Predictions of a model fitted to DFT for real and hypothetical materials (not calculations).

formula & space group & theory & formation enthalpy [eV atom⁻¹] \\
\hline
HgSb4Te7 & P-3m1 & ML-r2SCAN+D4 & -0.12 \\
Ca2 Cu3 Ga4 Mg1 & P-4m2, No. 115 & ML-r2SCAN & -0.32 \\
K2Li2Pt & R-3m & ML-r2SCAN+rVV10 & -0.21 \\
Ta2Nb3Te5Ru5 & C2/m & ML-r2SCAN+rVV10 & -0.37 \\